Surrogate-model predictions

When a copper indium sulfide (110) [I$\bar{4}$2d]/iridium triphosphide (110) [Im$\bar{3}$] junction is calculated with ML-estimated r2SCAN+rVV10, the ideal work of separation (W$_{sep}$) is 1.49 J m⁻².
When I4/mmm Sr4P2O(001) on R-3c IrF3(10-11) is calculated with ML-estimated r2SCAN+rVV10, the ideal work of separation (W$_{sep}$) is 3.26 J m⁻².
When a Sr$_{3}$SnO(100) [Pm$\bar{3}$m]/sodium nitrate (10$\bar{1}$4) [R$\bar{3}$c] junction is calculated with ML-estimated r2SCAN+rVV10 (remark: this method failed a lab check: work of separation), the ideal work of separation (W$_{sep}$) is 1.99 J m⁻².
When a copper(I) bromide (110) [F$\bar{4}$3m]/strontium pyroniobate (010) [Cmc2$_{1}$] junction is calculated with ML-estimated r2SCAN+rVV10, the ideal work of separation (W$_{sep}$) is 0.53 J m⁻².